ML-HSE06 + spin-orbit coupling gives the junction between In0.1875Al0.6875Ga0.125P and GaAs on a (110) GaP substrate (remark: this method failed a lab check) a conduction band offset Ec(second layer) − Ec(first layer) of 0.29 eV.

ML-HSE06 + spin-orbit coupling gives the junction between GaAs1−xPx (x = 0.5) and InxAl1−xAs (x = 0.3125) on a (001) AlAs substrate (remark: this method failed a lab check) a conduction band offset Ec(second layer) − Ec(first layer) of -0.02 eV.

ML-HSE06 with spin-orbit coupling where it matters, over all directions gives MgSiSb2 in I-42d an electron band mass of 0.33 m_e.

an ML model of a dielectric-dependent hybrid + spin-orbit coupling gives the junction between PbSnxTi1−xO3 (x = 0.5) and PbZrxGe1−xO3 (x = 0.25) on a (001) KTa0.5Sb0.5O3 substrate (remark: this method failed a lab check) a valence band offset Ev(first layer) − Ev(second layer) of 0.04 eV.

ML-DFT (r2SCAN) gives La3Zn7Cr2 in R-3m a plasma frequency of 2.49 eV.

ML-r2SCAN+rVV10 with HSE06 band edges gives Pd(001) on top of Sr-terminated orthorhombic perovskite-structured SrHfO3(101) an n-type SBH of 3.11 eV.

ML-r2SCAN on a learned potential's paths predicts that vacancy-mediated Zn self-diffusion in zinc tin oxide (Zn2SnO4) in Imma (ion charge: 2, path: the easiest) has a migration energy ΔEm of 0.29 eV.

ML-DFT (r2SCAN) predicts that N in Pt at 550 K has a grain boundary segregation free energy of -0.39 eV.

ML-r2SCAN+rVV10 gives the (001) surface of chromium platinum selenide (CrPtSe5) in P2_1/m a workfunction of 5.34 eV.

ML-DFT (r2SCAN) predicts that NiO6SbSr2 in P4/mbm has a formation energy of -2.16 eV per atom.

ML-r2SCAN+rVV10 predicts that C7H9ClN4O2 in P4/m has a bulk modulus K of 14.9 GPa.

an ML model of a learned potential gives melt-quenched amorphous Ge0.29Si0.28Se0.09S0.34 a ρ of 2.94 g/cm³.

ML-r2SCAN with HSE06 band edges predicts that a Ca atom occupying a Ba lattice site in BaGeO9Si3 in P-6c2 (in the growth that favours it most) (remark: further charges may be stable) has a formation energy ΔEf with the Fermi level at the center of the bandgap of 0.56 eV.

ML-r2SCAN+U+rVV10 predicts that iron copper mercury bromide (Fe4CuHgBr16) in C2/m has a hole mass of 5.1 m_e.

ML-hybrid DFT (HSE06) predicts that magnesium manganese gold sulfide (MgMnAu4S4) in P6_3mc has an electronic part of the relative permittivity (εel) of 7.35.

ML-DFT (r2SCAN) predicts that intermetallic ZrRh2Pd2 in Cmmm has a plasma frequency of 4.94 eV.